Rough figures, taken from calculations and perturbed at random.

The valence band offset (bottom layer relative to the top layer) for 1L-ZrSeS/1L-MoSTe (remark: unreliable, as it has next to no gap; this method failed a lab check: barrier for holes), according to approximate r2SCAN+rVV10 with HSE06 band edges, is 1.17 eV.
Estimated valence band offset (bottom layer relative to the top layer) for 1L-PdS2/1L-MoSe2 (remark: this method failed a lab check: barrier for holes) (approximate r2SCAN+rVV10 with HSE06 band edges): 0.39 eV.
The approximate r2SCAN+rVV10 with HSE06 band edges number for the valence band offset (bottom layer relative to the top layer) of 1L-ZrSSe/1L-PtSeS (remark: this method failed a lab check: barrier for holes) is -0.37 eV.
The approximate r2SCAN+rVV10 with HSE06 band edges prediction for the valence band offset (bottom layer relative to the top layer) of PbI2 on MoO3 (remark: unreliable, as it has next to no gap; this method failed a lab check: barrier for holes) is -2.08 eV.
Result for 1L-WSSe/1L-PtSe2 (remark: this method failed a lab check: barrier for holes), approximate r2SCAN+rVV10 with HSE06 band edges level, valence band offset (bottom layer relative to the top layer): about -0.29 eV.
